Surrogate-model predictions

[surrogate HSE06] silicon-I, Sb_Si–Feᵢ center (remark: shallow levels aren't counted): (2+/+) double donor level above the valence band = 0.34 eV
[ML-HSE06] wurtzite aluminum nitride, C hopping between interstitial positions, 4+ charge state: migration barrier = 2.1 eV